These calculated values have been blurred a little, so none is exact.

The predicted unrelaxed work of separation for Zr3Y on top of a-Al2O3 (remark: a learned potential made the glass), using approximate r2SCAN, is 4.29 J/m².
Approximate r2SCAN puts the unrelaxed work of separation for AuGa on top of a-SiO2 (remark: a learned potential made the glass) at 0.07 J/m².
We consider Re3Zr on top of a-HfO2 (remark: a learned potential made the glass), for which the approximate r2SCAN unrelaxed work of separation is about 3.57 J/m².
Approximate r2SCAN | Ag on top of a-HfSiO4 (remark: a learned potential made the glass) | unrelaxed work of separation | 0.1 J/m²
For crystalline Ti3V on top of a-HfO2, with 2 interfacial O atoms per nm² (remark: a learned potential made the glass), approximate r2SCAN gives the unrelaxed work of separation as about 4.90 J/m².
What does approximate r2SCAN+rVV10 give for the unrelaxed work of separation of the Hf(0001)–single-layer BiOBr interface? about 0.55 J/m².
The unrelaxed work of separation obtained with approximate r2SCAN+rVV10 for the Ag(110)–single-layer h-BN interface is 0.5 J/m².
